Machine-learning estimates for known or invented materials (not simulated directly):

In<sub>2</sub>La<sub>4</sub>O<sub>9</sub> in P-3c1, No. 165 by ML-r²SCAN => C<sub>13</sub> 89 GPa
La2Mo2Ge2C in C2/m by ML-r²SCAN => C<sub>13</sub> 67 GPa
Zr<sub>4</sub>GeO<sub>7</sub> in P-3m1, No. 164 by ML-r2SCAN+rVV10 => C<sub>13</sub> 68 GPa
Li<sub>18</sub>PtTa<sub>17</sub>O<sub>36</sub> in P3m1, No. 156 by ML-r²SCAN => C<sub>13</sub> 75 GPa
Ga7PdSe2S14 in Pcca by ML-r2SCAN+rVV10 => C<sub>13</sub> 17 GPa
LaInB in P3m1 by ML-r²SCAN => C<sub>13</sub> 31 GPa
Mg<sub>3</sub>Au<sub>5</sub> in P4/mmm, No. 123 by ML-r²SCAN => C<sub>13</sub> 94 GPa
Ca<sub>2</sub>LaAg<sub>2</sub>Ga<sub>7</sub> in R-3m, No. 166 by ML-r²SCAN => C<sub>13</sub> 43 GPa
Lu<sub>6</sub>Al<sub>3</sub>Bi<sub>2</sub>MoRh<sub>2</sub> in P-62m, No. 189 by ML-r²SCAN => C<sub>13</sub> 60 GPa
Li<sub>4</sub>Sb<sub>2</sub>PN<sub>2</sub> in C2/m, No. 12 by ML-r2SCAN+rVV10 => C<sub>13</sub> 15 GPa
LaNi2Pd9 in I41/amd by ML-r²SCAN => C<sub>13</sub> 120 GPa
Ti2Ni2Ir2ZnGa in P-4m2 by ML-r²SCAN => C<sub>13</sub> 191 GPa
Ca<sub>3</sub>Y<sub>3</sub>Ni<sub>2</sub> in C2/m, No. 12 by ML-r²SCAN => C<sub>13</sub> 20 GPa
Ni<sub>2</sub>PdSe<sub>4</sub> in P-1, No. 2 by ML-r²SCAN => C<sub>13</sub> 58 GPa
LuSn<sub>4</sub>B in P6/mmm, No. 191 by ML-r²SCAN => C<sub>13</sub> 41 GPa
LaCa<sub>2</sub>O<sub>6</sub> in P6/mmm, No. 191 by ML-r²SCAN => C<sub>13</sub> 57 GPa
SeO<sub>2</sub>Si in P6<sub>3</sub>/mmc, No. 194 by ML-r²SCAN => C<sub>13</sub> 14 GPa
Hf<sub>12</sub>NiAl<sub>3</sub> in P4/mmm, No. 123 by ML-r²SCAN => C<sub>13</sub> 85 GPa
MgFe<sub>5</sub>O<sub>10</sub> in P1, No. 1 by ML-r2SCAN+U => C<sub>13</sub> 81 GPa
Y4AlPSe2 in P2/m by ML-r²SCAN => C<sub>13</sub> 50 GPa
Cu3Ni6Ag4Ir3 in Pmmm by ML-r²SCAN => C<sub>13</sub> 133 GPa
Mg2Pt5Ga in I4/mmm by ML-r²SCAN => C<sub>13</sub> 154 GPa
FeCrAsO4 in Imma by ML-r²SCAN => C<sub>13</sub> 120 GPa
BaNiCuZn<sub>5</sub> in Imm2, No. 44 by ML-r²SCAN => C<sub>13</sub> 42 GPa
La<sub>7</sub>ZrU<sub>4</sub>Tc<sub>7</sub>C in Pm, No. 6 by ML-r²SCAN => C<sub>13</sub> 61 GPa
Ti<sub>3</sub>Ta<sub>4</sub>C<sub>7</sub> in R3, No. 146 by ML-r²SCAN => C<sub>13</sub> 160 GPa
Mn<sub>4</sub>Al<sub>4</sub>CoB<sub>4</sub>Rh in Amm2, No. 38 by ML-r²SCAN => C<sub>13</sub> 104 GPa
Ca<sub>2</sub>Y<sub>2</sub>CuNiSn<sub>8</sub>Rh<sub>6</sub> in P1, No. 1 by ML-r²SCAN => C<sub>13</sub> 87 GPa
La<sub>6</sub>PtTe<sub>3</sub>Po<sub>2</sub> in C2/m, No. 12 by ML-r2SCAN+rVV10 => C<sub>13</sub> 42 GPa
CoTiF<sub>4</sub> in C2/c, No. 15 by ML-r2SCAN+U => C<sub>13</sub> 65 GPa
SrLa<sub>6</sub>In<sub>5</sub> in Immm, No. 71 by ML-r²SCAN => C<sub>13</sub> 26 GPa
Ca<sub>3</sub>MgIn<sub>3</sub>Sn<sub>2</sub> in P-62m, No. 189 by ML-r²SCAN => C<sub>13</sub> 26 GPa